Output of a DFT surrogate for real and hypothetical materials.

Calculations on monolayer GaSe on Ru(0001) with ML-r²SCAN+rVV10 yield an unrelaxed work of separation W_sep of 1.14 J/m². Calculations on LaCrGeO5 in No. 2 with ML-r²SCAN and HSE06 yield an optical dielectric constant of 4.02.